Neural-network predictions for materials that may not exist (not first-principles results).

ML-r²SCAN+rVV10 run on K4USn2SbTe8 (P2/m) finished: hole mass = 1.19 m_e
ML-r2SCAN run on monoclinic La2Si3O9 (C2/m) finished: hole mass = 3.8 m_e